Surrogate-model predictions

An extra, interstitial chromium atom beside gallium replacing a silicon atom in 4H-SiC was studied in ML-predicted HSE06 (remark: shallow levels aren't counted), where its position of the 0/-1 level above the VBM equals 3.05 eV.

A nearest-neighbor pair of silicon at a gallium site and copper on the gallium site in β-Ga2O3 was studied in ML-predicted HSE06 (remark: shallow levels aren't counted), where its ε(0/-1) referenced to the valence band edge equals 2.5 eV.

Within ML-HSE06, Ni on Hf's site next to Y on Hf's site in monoclinic HfO2 (remark: shallow levels aren't counted) is found to have a +1/0 thermodynamic level (from VBM) of 0.52 eV.

Within ML-predicted HSE06, Ca on the Al site paired with Li substituting for Al in α-Al2O3 (remark: shallow levels aren't counted) is found to have a position of the +2/+1 level above the VBM of 0.4 eV.

A complex of As replacing a Hf atom and Re replacing a Hf atom in HfZrO4 (Pc) (an ordered alloy) was studied in ML-estimated HSE06 (remark: shallow levels aren't counted), where its location of ε(-5/-6) above the valence band edge equals 5.39 eV.

A nearest-neighbor pair of substitutional Li on the Si sublattice and As substituting for Si in alpha-quartz SiO2 (P3221) was studied in ML-HSE06 (remark: shallow levels aren't counted), where its transition level above valence band (-1/-2) equals 3.35 eV.

Within ML-HSE06, the P_N-Zn_Al complex in wurtzite AlN (remark: shallow levels aren't counted) is found to have a +3/+2 thermodynamic level (from VBM) of 0.84 eV.

Within estimated HSE06, a complex of Co at a Si site and an extra, interstitial Cl atom in diamond cubic Si (Fd-3m) (remark: shallow levels aren't counted) is found to have a +1/0 charge-state transition energy above the VBM of 0.29 eV.

A complex of Zn in place of one Ge atom and a V_Ge vacancy in diamond-cubic Ge was studied in ML-estimated HSE06 (remark: shallow levels aren't counted), where its ε(0/-1) − E_V equals 0.06 eV.

An Al_C substitution paired with a Hf_C substitution in diamond was studied in ML-predicted HSE06 (remark: shallow levels aren't counted), where its 0/-1 level, VBM-referenced equals 3.8 eV.

Within surrogate HSE06, C on O's site next to Mg on Zn's site in wurtzite ZnO (remark: shallow levels aren't counted) is found to have a transition level above valence band (+1/0) of 0.96 eV.

Ti substituting for B and one Li atom in place of a host B atom on neighbouring sites in bulk hexagonal BN was studied in ML-HSE06 (remark: shallow levels aren't counted), where its (0/-1) level measured from the valence band maximum equals 1.91 eV.

Within ML-estimated HSE06, the Li_Zr-Re_Zr complex in m-ZrO2 (remark: shallow levels aren't counted) is found to have a +3/+2 level relative to the VBM of 0.51 eV.

One Ge atom in place of a host Ga atom in the first coordination shell of a single Cl atom replacing N in wurtzite GaN was studied in surrogate HSE06 (remark: shallow levels aren't counted), where its +3/+1 level, VBM-referenced equals 2.09 eV.

Within ML-estimated HSE06, one In atom in an interstitial position directly beside Mo substituting for In in bixbyite In2O3 (remark: shallow levels aren't counted) is found to have a transition level above valence band (+5/+4) of 1.24 eV.

Within ML-estimated HSE06, the Ba_Si-C_Si complex in beta-Si3N4 (remark: shallow levels aren't counted) is found to have a +2/+1 charge-state transition energy above the VBM of 0.2 eV.